Properties predicted by machine learning for possibly hypothetical materials:

- BL ZrSeS: ML-r2SCAN+rVV10 (remark: this method failed a lab check) work of separation 0.278 J/m2
- Ca3Ga2N4 [I41/acd]: ML-hybrid DFT (HSE06) estimated E_gap 2.98 eV